Estimates from a network trained on simulations for materials that may not exist (not simulated directly)

Formula & Symmetry & System & Functional & Remark & Result \\
\hline
cubic In3AlAs4 & P-43m & interstitial Pt & an ML model of the study of a defect (r²SCAN+rVV10, against HSE06's band edges) & further charges may be stable & formation energy of the defect with the Fermi level at mid-gap, under growth conditions that favour it 2.26 eV \\
Ba3SrNb3F25 & Cm & Se on F's site, in the growth that favours it most & ML-r²SCAN with HSE06 band edges & further charges may be stable & defect formation energy E^f for a mid-gap Fermi level 1.47 eV \\